Estimated by a model fitted to DFT

When a Be-on-Al substitution adjacent to the O self-interstitial in rhombohedral lanthanum aluminate is calculated with ML-DFT-HSE06 (remark: shallow levels aren't counted), the transition level above valence band (-1/-3) is 3.42 eV.
When Na at an interstitial site adjacent to Na at an interstitial site in cubic scandium oxide [Ia3̄] is calculated with surrogate DFT-HSE06 (remark: shallow levels aren't counted), the transition level above valence band (+2/0) is 5.1 eV.
When a Cd-on-Zn substitution adjacent to Zn on the Ga site in IGZO [P2/m] (atomically ordered alloy) is calculated with ML-estimated DFT-HSE06 (remark: shallow levels aren't counted), the transition level above valence band (+1/0) is 0.22 eV.
When Ge on Hf's site next to a vacancy of Hf in HfZrO4 [Pc] (an ordered alloy) is calculated with surrogate DFT-HSE06 (remark: shallow levels aren't counted), the transition level above valence band (-1/-2) is 1.8 eV.
We ran surrogate DFT-HSE06 on a Ge-on-Ce substitution adjacent to a Na-on-Ce substitution in ceria (CeO₂) (remark: shallow levels aren't counted) and found that its transition level above valence band (-1/-3) is 1.45 eV.
When a S-on-C substitution adjacent to Be at an interstitial site in 4H-silicon carbide [P6₃mc] is calculated with surrogate DFT-HSE06 (remark: shallow levels aren't counted), the transition level above valence band (+2/+1) is 2.31 eV.
When a F-on-P substitution adjacent to a Ga vacancy in 3C-gallium phosphide is calculated with surrogate DFT-HSE06 (remark: shallow levels aren't counted), the transition level above valence band (0/-1) is 0.65 eV.
We ran ML-estimated DFT-HSE06 on an Ag-on-W substitution adjacent to an As-on-W substitution in tungstenite (tungsten disulfide) [P6₃/mmc] (remark: shallow levels aren't counted) and found that its transition level above valence band (-2/-3) is 1.36 eV.
When a substitutional S impurity adjacent to a substitutional Zr impurity in carbon [Fd3̄m] is calculated with ML-predicted DFT-HSE06 (remark: shallow levels aren't counted), the transition level above valence band (+2/+1) is 2.44 eV.
We ran ML-estimated DFT-HSE06 on interstitial Be next to interstitial Mn in Si2N2O [Cmc21] (remark: shallow levels aren't counted) and found that its transition level above valence band (0/-1) is 5.59 eV.
We ran ML-estimated DFT-HSE06 on K on Mg's site next to a vacancy of O in MgO [Fm-3m] (remark: shallow levels aren't counted) and found that its transition level above valence band (0/-1) is 4.61 eV.
When Fe on B's site next to P on B's site in h-BN [P63/mmc] is calculated with surrogate DFT-HSE06 (remark: shallow levels aren't counted), the transition level above valence band (+1/0) is 3.63 eV.
We ran ML-estimated DFT-HSE06 on Fe on Ti's site next to Na on Sr's site in tetragonal SrTiO3 [I4/mcm] (remark: shallow levels aren't counted) and found that its transition level above valence band (+1/0) is 0.43 eV.
We ran ML-estimated DFT-HSE06 on a Na-on-In substitution adjacent to a Ti-on-In substitution in bixbyite indium oxide (remark: shallow levels aren't counted) and found that its transition level above valence band (+2/+1) is 0.07 eV.
We ran ML-estimated DFT-HSE06 on a Cl-on-As substitution adjacent to a N-on-As substitution in c-boron arsenide (remark: shallow levels aren't counted) and found that its transition level above valence band (+2/+1) is 0.48 eV.
When a Zn-on-Si substitution adjacent to an O vacancy in alpha-quartz silica is calculated with ML-DFT-HSE06 (remark: shallow levels aren't counted), the transition level above valence band (0/-1) is 4.09 eV.